Compound, Space group, Case, Functional, Remark, Result
triclinic NH4ZnBr3, P-1, -, ML-r2SCAN and r2SCAN+rVV10, -, optical refractive index 1.76
PaTi3W3O16F3, C2/m, -, ML-r2SCAN and r2SCAN+rVV10, -, electronic polarizability 44.3 Å³ per formula unit
KLiTeCl6, P312, -, ML-r2SCAN+rVV10, -, in-plane electron effective mass m*_ab 2.13 m_0
trigonal Ba-Cu-Ir-Au compound Ba2Cu2Ir5Au, P312, -, ML-r²SCAN, -, elastic tensor component C33 193 GPa
hexagonal Mg-Pt-Ga-Al compound Mg4Pt2GaAl, P-6m2, -, ML-r²SCAN, -, daylight transmission at 10 nm thickness 26.9 %
hexagonal La-Ca-Ag compound La2CaAg6, P6/mmm, -, ML-r²SCAN, -, root-mean-square Fermi velocity 5.17 ×10⁵ m/s
Ag2CdZrSe2S2, C2, -, ML-r2SCAN and r2SCAN+rVV10, -, max. polar LO freq. 372 1/cm
monoclinic palladium telluride (PdTe4), P21/c, -, ML-r2SCAN+rVV10, -, Fermi-level density of states 0.464 per eV per atom
amorphous Ti77Hf23 oxynitride with 43% N, -, -, ML-r2SCAN+rVV10, a learned potential made the glass, avg. CN of cations 5.46
tetragonal Ga4Nd4CaSrO14, P42/mnm, T/K = 300, ML-r²SCAN, -, median mean free path (MFP) of heat-conducting phonons 24.5 nm
Sr4Ir2Zn3, C2/m, -, ML-r²SCAN, -, magnetic polarization J 0.018 T
tetragonal Sn2Pd4As3Bi, P-4m2, -, ML-r²SCAN, -, largest intraband plasma frequency 5.08 eV
trigonal Ag4V2Sb5P10, P-3, -, ML-r²SCAN, -, absorptive part of the interband relative permittivity at 2 eV 20.1
triclinic Sr3HgGa8Po16O48, P1, -, ML-HSE06, -, estimated band gap with SOC 3.51 eV
LaIr2Ga3, P63cm, -, ML-r²SCAN, -, R(633 nm) 52.6 %
HoSb3, R-3m, -, ML-r²SCAN, -, density 7.51 g/cm³
tetragonal K2Ti6Ge3As5Pd7, I-42d, -, ML-r²SCAN, -, bulk modulus B 81 GPa
MgUTe4, C2/m, -, ML-r2SCAN+rVV10, -, bulk modulus B 32 GPa
orthorhombic Ta2NdO6F, Imma, -, ML-r2SCAN+SOC, -, spin splitting Δ_CB 0.0 meV
tetragonal yttrium rhodium germanide (YRh2Ge), P4/mmm, -, ML-r²SCAN, -, wavelength of the reflectance dip 517 nm
monoclinic manganese chromium boride (Mn3Cr21B16), Pm, -, ML-r²SCAN, -, absolute value of the spin polarization at E_F 1.1 %
monoclinic Al-V-Ni-Ru compound Al3V33Ni3Ru2, C2/m, -, ML-r²SCAN, -, Young's modulus 201 GPa
orthorhombic cesium selenide (Cs2Se3), Cmc21, -, ML-r2SCAN+rVV10, -, longitudinal sound velocity v_L 2.41 km/s
Sc7TiAgB2S12O4, Imma, -, ML-r²SCAN, -, Debye temperature from the mean phonon frequency 563 K